Machine-learning estimates, not calculations

{"compound": "Ta₃Al₂C (100) [P4₁32]/BeS (110) [F4̄3m] stack", "method": "ML-estimated r²SCAN+rVV10", "remark": "this method failed a lab check: work of separation", "work of separation [J/m²]": 1.3}